Please note that all values here are machine-learned estimates of the indicated method's results, not actual calculations or measurements. Some random noise has been added.

With surrogate r²SCAN, the segregation energy (energy change on moving the dopant from inside the semiconductor to its most stable interface site) for the Li_i defect at the junction of Pd$_{5}$B$_{2}$ and Si(111) (remark: an idealized interface) is about -1.43 eV.
We consider bismuth on a host lattice site located at the Si(001)/ScZn (relaxed from COD 1527719) boundary (remark: an idealized interface), for which the surrogate r²SCAN interface segregation energy is -1.7 eV.
Here the binding energy Eb (neutral defects, positive = bound) for Li in an interstitial position complexed with a substitutional Sr impurity at the Ti site (Li_i–Sr_Ti) in anatase TiO2 (I4_1/amd, No. 141) is given by surrogate HSE06 as about 3.77 eV.
In surrogate r²SCAN, the bulk-to-interface segregation energy associated with antimony on the Ge sublattice located at the Ge(001)/Er$_{5}$Si$_{3}$ boundary (remark: an idealized interface) is about -1.0 eV.
Note on an interface between Os (hcp) and SiGe(001) containing substitutional indium (remark: an idealized interface): interface segregation energy (lowest-energy interface site minus semiconductor bulk site) with surrogate r²SCAN is about -0.44 eV.
